According to ML-r²SCAN+rVV10, RuO2(110) (P42/mnm)/SnSe(010) (Cmcm) (remark: this method failed a lab check) has a work of separation (WoS) of 1.01 J m⁻².

According to ML-r²SCAN+rVV10, Ga2Zr2NaGe2N2 in R-3m, #166 has a predicted energy gap of 0.00 eV.

According to ML-DFT (r2SCAN), the (10-2) surface of La2AuSi2 in C2/m has an adsorption energy E_ads of O at the r2SCAN level of -2.48 eV.

At the ML-DFT (r2SCAN) level, the (112) surface of Zr8Co3Pd in C222 shows a work function of 3.69 eV.

At the ML-r²SCAN+rVV10 level, AlAgSiS4 in I-4, #82 shows a mean κ_lat at 300 K with no phonon–isotope scattering (r2SCAN phonon BTE) of 2.56 W/m·K.

According to ML-r²SCAN with HSE06 band edges, a substitutional Eu impurity at the Sc site in SnAgSc in F-43m, #216 (remark: further charges may be stable) has a (0/-) acceptor level above the valence band of 0.11 eV.

According to ML-r²SCAN+rVV10, an IrO2(110) contact to single-layer TiS3 has a W_ad (unrelaxed) of 1.40 J m⁻².

According to ML-DFT (r2SCAN), Ag4GdGe2 in P4/mnc, #128 has a G of 34.2 GPa.

According to ML-HSE06 + spin-orbit coupling, the ZnSe/Hg0.1875Zn0.6875Mg0.125Se heterojunction, strained to MgS0.875Se0.125 (001) (remark: this method failed a lab check) has a valence band offset (ZnSe relative to Hg0.1875Zn0.6875Mg0.125Se) of -0.08 eV.

According to ML-DFT (r2SCAN), the crystalline Ni3Ti–a-HfO2 interface (remark: a learned potential made the glass) has a W_sep (unrelaxed) of 3.36 J m⁻².

At the ML-r²SCAN with HSE06's shift level, amorphous Hf14Te86 (remark: a learned potential made the glass; this method failed a lab check) shows a predicted E_Tauc of 0.73 eV.

At the ML-DFT (r2SCAN) level, Na3AsS4 in I-43m shows a conduction-band effective mass of 0.65 m_e.

According to an ML model of the study of a defect (r²SCAN, against HSE06's band edges, with one trapped carrier's self-interaction removed), a native Mg interstitial in CoMgBaN2 in C2/m, #12 (remark: further charges may be stable) has a defect formation energy at mid-gap under the most favorable growth conditions of 2.13 eV.

At the ML-DFT (r2SCAN) level, the Ir2RuLa4 (001) surface in C2/m, #12 shows a work function of 2.56 eV.

According to an ML model of the study of adsorption in HSE06+D4 (starting from r²SCAN's structures), the Pa3O8 (11-23) surface in P-62m, #189 has a ΔE_H* (HSE06+D4) of -1.97 eV.

According to ML-DFT (r2SCAN), the (001) surface of CuHg2(AsO4)2 in P-1 (from the bulk band edges) has an ionisation energy of 7.13 eV.

At the ML-DFT (r2SCAN) level, VRh6Sn in P4/mmm shows an enthalpy of formation of -0.35 eV/atom.

At the ML-r²SCAN+rVV10 level, BiNi2As in I-42d, #122 shows a predicted energy gap of 0.00 eV.

At the ML model of the study of adsorption in HSE06 (starting from r²SCAN's structures) level, the Ta5YGe3 (0001) surface in P-3m1, #164 shows a N adsorption energy (HSE06) of -2.09 eV.

According to ML-r²SCAN+rVV10, Pnma PbBr2(001) on F-43m NbFeSb(110) (remark: this method failed a lab check) has a work of separation (WoS) of 1.08 J m⁻².

According to ML-DFT-PBEsol, BaB3C2N in C2/c, #15 has a G of 62 GPa.

At the ML-hybrid DFT (HSE06) level, PdBa2H4 in P1, #1 shows a predicted energy gap of 2.05 eV.

At the ML-r²SCAN+rVV10 level, amorphous HfGeNbSiOx (Hf:Ge:Nb:Si = 62:28:5:5) (remark: a learned potential made the glass) shows a material density of 7.28 g/cm³.

At the ML-DFT (r2SCAN) level, CaCo2Ga3 in P6/mmm shows a predicted energy gap of 0.00 eV.

According to ML-r²SCAN+rVV10, the C32H26O2 (001) surface in P-1, #2 has a specific surface energy of 0.10 J m⁻².

At the ML-DFT (r2SCAN) level, CuNi14Ir7Rh2 in P6mm shows an enthalpy of formation of 0.04 eV/atom.

According to ML-r²SCAN+rVV10, C34H44 in P-1 has a B_0 of 11.1 GPa.

According to ML-r²SCAN+rVV10, Bi(0001) bonded to N-terminated Ta2N(−12−11) (ε-Fe2N structure) (remark: this method failed a lab check) has an interfacial cleavage energy of 1.25 J m⁻².

According to ML-hybrid DFT (HSE06), the Al2BiSe4 (100) surface in P4/nnc, #126 (from the bulk band edges) has an ionisation energy of 6.81 eV.

According to ML-r²SCAN with HSE06's shift, amorphous GeNbOx (Ge:Nb = 71:29) (remark: a learned potential made the glass; this method failed a lab check) has a predicted E_Tauc of 4.79 eV.

At the ML-r²SCAN+rVV10 level, MgTe(11-20) (P63mc)/CdCN2(01-12) (R-3m) (remark: this method failed a lab check) shows a work of separation (WoS) of 0.56 J m⁻².

According to ML-DFT (r2SCAN), a pair of Al_Ho and Ho_Al antisite defects in AlHoO3 in R3c, #161 (charge: 0) has a site-exchange energy for two neighboring atoms of 4.23 eV.